Estimated by a model fitted to DFT

Q: What does estimated r2SCAN+rVV10 give for a film of wurtz-stannite Cu₂ZnSiS₄ (010) on rhombohedral KTbS₂ (0001)?
A: The work of separation is 0.22 J/m².

Task: estimate the estimated r2SCAN+rVV10 result for P-62m NaO(0001) on R-3m Cs2O(0001).
Answer: work of separation 0.18 J/m²

Q: What does estimated r2SCAN+rVV10 give for a film of hexagonal YCu₅ (0001) on trigonal Er₂O₂Se (0001) (remark: this method failed a lab check: work of separation)?
A: The work of separation is 1.55 J/m².

Task: estimate the estimated r2SCAN+rVV10 result for a film of SiO₂ (100) [P4₁2₁2] on rhombohedral IrF₃ (10-14).
Answer: work of separation 2.54 J/m²

Task: estimate the estimated r2SCAN+rVV10 result for 6H SiC(0001)B on R-3m LiRhO2(0001).
Answer: work of separation 2.15 J/m²

Q: What does estimated r2SCAN+rVV10 give for P42/m PdS(001) on P42/mnm FeF2(110)?
A: The work of separation is 0.61 J/m².

Task: estimate the estimated r2SCAN+rVV10 result for a film of hexagonal Hf₅Si₃ (10-10) on L12 VIr₃ (110).
Answer: work of separation 5.77 J/m²

Task: estimate the estimated r2SCAN+rVV10 result for a film of orthorhombic SrNbO₃ (010) on cubic ZnGa₂O₄ (100) (remark: this method failed a lab check: work of separation).
Answer: work of separation 3.29 J/m²

Q: What does estimated r2SCAN+rVV10 give for a film of orthorhombic SiSe₂ (010) on cubic GeTe (110)?
A: The work of separation is 0.22 J/m².

Task: estimate the estimated r2SCAN+rVV10 result for a film of cubic Fe (100) on tetragonal V₃B₂ (110).
Answer: work of separation 5.38 J/m²

Task: estimate the estimated r2SCAN+rVV10 result for a film of trigonal Ta₂C (01-11) on hexagonal CaP (10-10) (remark: this method failed a lab check: work of separation).
Answer: work of separation 2.16 J/m²

Task: estimate the estimated r2SCAN+rVV10 result for a film of orthorhombic Ta₅B₆ (010) on orthorhombic AuSn₄ (010).
Answer: work of separation 2.16 J/m²

Q: What does estimated r2SCAN+rVV10 give for a film of tetragonal BaNb₄O₆ (001) on tetragonal AlGaAs₂ (100) [zincblende (110)] (remark: this method failed a lab check: work of separation)?
A: The work of separation is 0.7 J/m².

Q: What does estimated r2SCAN+rVV10 give for a film of cubic YZn (100) on orthorhombic SrSnO₃ (010) (remark: this method failed a lab check: work of separation)?
A: The work of separation is 4.65 J/m².

Task: estimate the estimated r2SCAN+rVV10 result for a film of cubic MgAg (100) on hexagonal Tc (10-10).
Answer: work of separation 2.86 J/m²

Q: What does estimated r2SCAN+rVV10 give for a film of cubic MgAg (110) on β-ZrMo₂O₈ (11-1) (remark: this method failed a lab check: work of separation)?
A: The work of separation is 1.37 J/m².

Task: estimate the estimated r2SCAN+rVV10 result for a film of tetragonal ZrAl₃ (001) on hexagonal ZnS (10-10) [4H polytype] (remark: this method failed a lab check: work of separation).
Answer: work of separation 1.26 J/m²

Q: What does estimated r2SCAN+rVV10 give for a film of orthorhombic YGe (010) on hexagonal SrAgP (0001) (remark: this method failed a lab check: work of separation)?
A: The work of separation is 1.69 J/m².

Q: What does estimated r2SCAN+rVV10 give for a film of rock-salt MgO (100) on rhombohedral LaAlO₃ (11-20)?
A: The work of separation is 0.98 J/m².

Q: What does estimated r2SCAN+rVV10 give for a film of tetragonal K₂PdCl₄ (111) on rhombohedral TlBiS₂ (10-11)?
A: The work of separation is 0.44 J/m².

Q: What does estimated r2SCAN+rVV10 give for Pmn21 Cu2CdSiSe4(010) on R-3m TlBiTe2(01-12)?
A: The work of separation is 0.33 J/m².

Q: What does estimated r2SCAN+rVV10 give for a film of hexagonal K₃P (10-10) on cubic Ge (110)?
A: The work of separation is 0.9 J/m².

Q: What does estimated r2SCAN+rVV10 give for a film of tetragonal V₃B₂ (201) on Pu2C3-type Y₂C₃ (110)?
A: The work of separation is 2.91 J/m².

Q: What does estimated r2SCAN+rVV10 give for P6/mmm LaCu2(10-11) on I-4 Zr3Te(110)?
A: The work of separation is 2.8 J/m².